Output of a DFT surrogate for materials that may not exist (not calculations).

AlVBO4 [P4122]
functional: ML-r²SCAN+U
shear modulus: 138 GPa

CrRe5Ni3Mo3 [Fmm2]
functional: ML-r2SCAN
shear modulus: 141 GPa

In2Ge2TeSe5 [Pmn21]
functional: ML-r²SCAN+rVV10
shear modulus: 15.2 GPa

Bi(TeO3)Br [Pnma]
functional: ML-r²SCAN+D4
shear modulus: 15.5 GPa

MgVB4 [P6/mmm]
functional: ML-r2SCAN
shear modulus: 174 GPa

KPd2In3 [P6/mmm]
functional: ML-r²SCAN+rVV10
shear modulus: 23.6 GPa

CsRbPa2Se6 [Fm-3m]
functional: ML-r²SCAN+rVV10
shear modulus: 25.4 GPa

Y4In2O9 [P-42m]
functional: ML-r²SCAN+U
shear modulus: 52 GPa